Estimates, from a fitted model

Each compound, then its ML-estimated thermal conductivity λ [W/(cm K)]
CF₅Hf is 0.0274
Na4Nb6O17 (Pna21) is 0.0181
LaAs₀.₉₈Te₀.₀₂Se₂O is 0.0133
Na1.98Rb0.02AgAs is 0.0113
Ga₂Sb₈S₅O₁₀ is 0.0161
AgGe2 is 0.222
SnFe₃Ta₃Li₂O₁₅ is 0.0274
Ti₂MnO₅ is 0.0370
Ga₂CaSiSe₆ is 0.0079
PtTa₂S₆ is 0.149
CuCr₀.₆Sn₁.₄S₄ is 0.0109
Pb₀.₈₈Sn₀.₁₂S is 0.0095
BrFeO is 0.069
Zn₂BeSi₂GeN₆ is 0.099
TlLaSe₂ is 0.0107
HfCoSi is 0.063